Estimates, from a fitted model

compound | ML-estimated volume per atom [Å³]
I3SnMg5 30.2
C2ClH4KMnS6 18.52
SbS 25.5
Na3TeH2O6 11.42
K4Sm9Ta3S9O14 18.40
Rb2MoBr6 32.0
SbO2S3NF8 16.18
Tb2Al4Ge2Pt 19.44
K3ZnI4NO3 30.9
NdTaWO7 13.48
Co2B5F21 11.87
Sr4.9Ba0.1Mo2N7 17.77
Mn2Mo3Si2NiO13 11.16
Er2.4Y0.6Al7Ag2 19.21
NaDy(MoO4)2 13.57
Se0.8Te0.2 27.8
LiSe2Cu3 16.52
ErSiCu2 15.95
Na3Cr5Se4H8O24 (Pmmn) 10.83
Ca3RuO5I2 18.92
Rb6Se5O16 18.39
YAg3P2Se8 24.3
Hg2.91Zn0.09H4S2O11 11.53
C4H9Br3O5P3 13.82